Rough figures, taken from calculations and perturbed at random

approximate DFT-HSE06 predicts that Hf-site Ta neighboring Hf-site Zr in monoclinic HfO2 (No. 14) has an Eb (neutral pair from neutral constituents, positive if bound) of -0.21 eV. approximate DFT-HSE06 gives N-site O neighboring Al-site Sc in wurtzite AlN a trap level Et − Ev (0/-) of 5.07 eV.